Surrogate-model predictions

crystal	symmetry	case	functional	remark	result
zircon, ZrSiO4	-	Al on Si's site next to Y on Si's site	surrogate HSE06	shallow levels aren't counted	charge transition level (+1/0) below the conduction band minimum 5.89 eV
wurtzite aluminum nitride	P63mc, hexagonal	Mn in an interstitial position neighboring vanadium in an interstitial position	ML-estimated HSE06 hybrid DFT	shallow levels aren't counted	transition level below conduction band (+5/+4) 4.95 eV